Machine-learning estimates, not calculations

* m-HfO2, Be occupying one Hf site adjacent to N on the O sublattice: ML-HSE06 (remark: shallow levels aren't counted) ε(+5/+3) measured down from the conduction band edge 5.19 eV